Furthermore, Ba2Sn exhibits an ML-estimated elastic constant C11 of 25.6 gigapascals.
RT ML-estimated elastic stiffness constant C11 of Sn₇Pd₁.₅Pt₁.₅ intermetallic: 160 GPa